Estimated by a model fitted to DFT

We ran estimated r²SCAN+rVV10 on Immm Nb3B4(001) on P-4m2 HgCdTe2(100) [zincblende (110)] (remark: this method failed a lab check: work of separation) and found that its work of separation is 2.24 J/m².
We ran estimated r²SCAN+rVV10 on CoPt(101) [P4/mmm] deposited on Ag3Sn(100) [Pmmn] and found that its work of separation is 2.55 J/m².
When V(110) [Im-3m] deposited on HfSi(001) [Pnma] is calculated with estimated r²SCAN+rVV10, the work of separation is 3.66 J/m².
When Sn(100) [I4_1/amd] deposited on AlInP2(112) [P-4m2] [zincblende (110)] is calculated with estimated r²SCAN+rVV10 (remark: this method failed a lab check: work of separation), the work of separation is 0.81 J/m².
We ran estimated r²SCAN+rVV10 on Pbcn W2C(010) on P42/n Ag4SiO4(110) (remark: this method failed a lab check: work of separation) and found that its work of separation is 2.86 J/m².
We ran estimated r²SCAN+rVV10 on P-3m1 CaZn2As2(10-11) on R-3m RbYS2(10-11) and found that its work of separation is 0.57 J/m².
When CuAl(11-2) [C2/m] deposited on CoSi(100) [P2_13] is calculated with estimated r²SCAN+rVV10, the work of separation is 2.81 J/m².
We ran estimated r²SCAN+rVV10 on I4/mcm Zr2Ni(110) on Fm-3m VH2(111) and found that its work of separation is 3.08 J/m².
We ran estimated r²SCAN+rVV10 on Ni(111) [Fm-3m] deposited on NbSe2(0001) [P6_3/mmc] and found that its work of separation is 1.95 J/m².
When BaHBr(001) [P4/nmm] deposited on Rb2O(100) [Fm-3m] is calculated with estimated r²SCAN+rVV10, the work of separation is 0.21 J/m².
When TaB2(10-11) [P6/mmm] deposited on NbIr3(100) [Pm-3m] is calculated with estimated r²SCAN+rVV10, the work of separation is 4.56 J/m².
When Pm-3m SmRh(111) on Pm-3m HoRh(100) is calculated with estimated r²SCAN+rVV10, the work of separation is 3.84 J/m².
We ran estimated r²SCAN+rVV10 on WB2(0001) [P6_3/mmc] deposited on SrSn(111) [Cmcm] and found that its work of separation is 2.51 J/m².
We ran estimated r²SCAN+rVV10 on Zr(0001) [P6_3/mmc] deposited on Ta2C(01-11) [P-3m1] and found that its work of separation is 4.44 J/m².
We ran estimated r²SCAN+rVV10 on R-3c Ga2O3(0001) on P-3c1 Mg4Nb2O9(0001) and found that its work of separation is 2.2 J/m².
When Ni2Si(001) [Pnma] deposited on Na(110) [Im-3m] is calculated with estimated r²SCAN+rVV10, the work of separation is 1.65 J/m².
When SiC(110) [F-43m] deposited on LaN(100) [Fm-3m] is calculated with estimated r²SCAN+rVV10, the work of separation is 1.53 J/m².
We ran estimated r²SCAN+rVV10 on CuMnAs(001) [P4/nmm] deposited on ZrSi2(001) [Cmcm] and found that its work of separation is 2.97 J/m².
When P63/mmc Zr2InN(0001) on P6/mmm NbB2(10-11) is calculated with estimated r²SCAN+rVV10, the work of separation is 4.42 J/m².
When R-3m Sb(0001) on Pnma Fe3C(010) is calculated with estimated r²SCAN+rVV10, the work of separation is 2.21 J/m².
When ThTe(110) [Pm-3m] deposited on PbTiO3(100) [P4mm] is calculated with estimated r²SCAN+rVV10 (remark: this method failed a lab check: work of separation), the work of separation is 2.5 J/m².
We ran estimated r²SCAN+rVV10 on Fd-3m ZrMo2(100) on Pm-3m YPt3(100) and found that its work of separation is 5.31 J/m².
When a Nb(110) coating on β-gallia-structured Ga2O3(010) is calculated with estimated r²SCAN+rVV10 (remark: this method failed a lab check: a work of adhesion's change between two substrates), the work of separation is 3.37 J/m².
We ran estimated r²SCAN+rVV10 on La2O2S(01-11) [P-3m1] deposited on RbF(100) [Fm-3m] and found that its work of separation is 0.51 J/m².
When a Tl(0001) coating on ZrN(110) is calculated with estimated r²SCAN+rVV10 (remark: this method has passed no lab check, and failed one on pairs that react), the work of separation is 1.64 J/m².
We ran estimated r²SCAN+rVV10 on Fm-3m Al(111) on P-3m1 SiTe2(01-11) and found that its work of separation is 0.99 J/m².
We ran estimated r²SCAN+rVV10 on Hf2Ge(101) [I4/mcm] deposited on GdVO4(110) [I4_1/amd] (remark: this method failed a lab check: work of separation) and found that its work of separation is 1.82 J/m².
When a Mo(110) coating on SrF2(111) is calculated with estimated r²SCAN+rVV10 (remark: this method failed a lab check: a work of adhesion's change between two substrates), the work of separation is 0.58 J/m².
We ran estimated r²SCAN+rVV10 on MoO3(100) [Pnma] deposited on NaMgAs(101) [P4/nmm] and found that its work of separation is 0.96 J/m².
We ran estimated r²SCAN+rVV10 on P6/mmm LaZn5(10-10) on Fm-3m NaBr(100) (remark: this method failed a lab check: work of separation) and found that its work of separation is 0.61 J/m².
When NbPd3(101) [I4/mmm] deposited on LaCu2(10-10) [P6/mmm] is calculated with estimated r²SCAN+rVV10, the work of separation is 4.26 J/m².
We ran estimated r²SCAN+rVV10 on TaGe2(10-10) [P6_222] deposited on Pd(111) [Fm-3m] and found that its work of separation is 3.94 J/m².